Output of a DFT surrogate for known or invented materials

ML-PBEsol+U predicts that Pb2GaNbO6 (space group R3) has an electronic permittivity of 6.48. ML-r2SCAN gives the (010) surface of MoIr2Si3 (space group Pmc21) a work function of 4.72 eV. ML-HSE06 predicts that the hydrogen interstitial (H(i)) in SrTiSiO5 (space group C2/c) (remark: further charges may be stable) has a transition level above valence band (+1/0) of 3.89 eV. ML-r2SCAN gives amorphous SiO2/HfO2 with an oxide layer of 75% La and 25% Tl (remark: a learned potential made the glass; this method failed a lab check; the HfO2 is largely crystalline) a threshold shift of -0.785 V. ML-r2SCAN with HSE06 band edges predicts that N on Al's site in In3AlN4 (space group P3m1) (remark: further charges may be stable) has a transition level above valence band (+1/0) of 0.98 eV. ML-r2SCAN predicts that the In3Ni/amorphous ZrO2 interface (remark: a learned potential made the glass; this method failed a lab check) has an effective work function of 4.02 eV. ML-r2SCAN predicts that a (1 1 -1)-oriented Cs3Y2I9 surface (space group C2/c) has an ionization energy of 6.09 eV. ML-r2SCAN+rVV10, quasi-harmonic to first order predicts that Sr2TiSn2Ge (space group P4mm) has a mean linear thermal expansion at 300 K by r2SCAN of 13.7 10⁻⁶/K.